At the ML-r²SCAN+rVV10 level, AgAuCdSiSe4 in I-4 shows an effective mass of electrons of 0.098 m0.
According to ML-r2SCAN, the copper tantalum oxide CuTa2O6 in P-1 has an effective mass of electrons of 6.6 m0.
According to ML-r²SCAN+rVV10, the silver cerium bismuth sulfide AgCeBiS4 in Imma has an effective mass of electrons of 27.2 m0.
At the ML-r²SCAN+rVV10 level, Br18 Cl7 Cs1 Ge7 Rb10 in P-1 shows an effective mass of electrons of 0.74 m0.
According to ML-r2SCAN, Nb3 O12 Sb1 Ti1 in R3c has an effective mass of electrons of 2.41 m0.
According to ML-r²SCAN+rVV10, Tl5AcTe4 in C2/m has an effective mass of electrons of 0.32 m0.
At the ML-r2SCAN level, Cl3 O13 Rb1 V2 in Ima2 shows an effective mass of electrons of 5.6 m0.
At the ML-r2SCAN level, P1 S6 Y3 in Cmc2_1 shows an effective mass of electrons of 1.27 m0.